SrAg4Se5 in Cccm, #66 by ML-r2SCAN+rVV10 -> interband contribution to ε2 at 1.25 eV 7.0
InGdO3 in Pnma by ML-r2SCAN and HSE06 -> wavenumber ν̃ of the most intense IR line 316 cm-1